non-crystalline La0.37B0.26Zr0.24Al0.13O1.62 by ML-r2SCAN with HSE06's shift (remark: a learned potential made the glass; this method failed a lab check) → predicted optical gap E_opt from Tauc extrapolation 5.5 eV
film of a-Al0.9Ge0.1O1.55 on 4H-SiC by ML-r2SCAN with hybrid band edges (remark: a learned potential made the glass; this method failed a lab check) → conduction band offset (Al0.9Ge0.1O1.55 relative to 4H-SiC) 0.8 eV
interface of In0.3125Al0.3125Ga0.375As with InP (substrate: InP(001)) by ML-HSE06+SOC (remark: this method failed a lab check) → VBO (In0.3125Al0.3125Ga0.375As − InP) 0.4 eV
Y2Ru4CaB4 (111) in Fmmm, no. 69 by ML-r²SCAN → γ_surf 1.7 J m⁻²
SrAlGe in P-6m2, (10-12) surface by ML-PBEsol → γ_surf 0.8 J m⁻²
interface of Si0.46875Ge0.53125 with Si0.5625Ge0.4375 (substrate: Si0.8125Ge0.1875(001)) by ML-HSE06+SOC (remark: this method failed a lab check) → CBO (Si0.5625Ge0.4375 − Si0.46875Ge0.53125) 0.0 eV
LiFe3Cu2GeO8 in P-1, no. 2 by ML-r2SCAN+U (remark: without LO-TO splitting) → highest Γ-point phonon frequency 704 cm⁻¹
GaHfSbO6 in P4_2nm, no. 102 by ML-HSE06 → electronic part of the relative permittivity (εel) 4.0